Machine-learning estimates, not calculations

Calculations on CaO2(001)/LiNbO3(11-20) with estimated r²SCAN+rVV10 yield a work of separation of 0.43 J/m².
Calculations on Pnma Cr3C(001) on P4/nmm ZrSiSe(001) with estimated r²SCAN+rVV10 yield a work of separation of 2.25 J/m².
With estimated r²SCAN+rVV10, we obtain for Pd3Sn(110)/CuAlS2(101) (remark: this method failed a lab check: work of separation) a work of separation of 1.52 J/m².
With estimated r²SCAN+rVV10, we obtain for Ge2Sb2Te5(0001)/GdScO3(110) a work of separation of 0.36 J/m².